Formula & Method & Remark & Density [g/cm³] \\
\hline
silicon yttrium lanthanum oxide glass (Y/(Si+Y+La) = 0.18, La/(Si+Y+La) = 0.09) & ML-r2SCAN+rVV10 & a learned potential made the glass & 3.3 \\
amorphous Hf59Zr31Sr10 oxide & ML-r2SCAN+rVV10 & a learned potential made the glass & 7.7 \\
yttrium hafnium oxide glass (Hf/(Y+Hf) = 0.44) & ML-r2SCAN+rVV10 & a learned potential made the glass & 7.1 \\
amorphous Ni63P23Co14 & ML-DFT-r2SCAN & a learned potential made the glass & 8.0 \\